Estimates for ideal, clean interfaces

Calculations on NbPd$_{3}$(112) deposited on Ni(111) with surrogate r²SCAN+rVV10 yield a work of separation per unit area of 4.19 J m-2.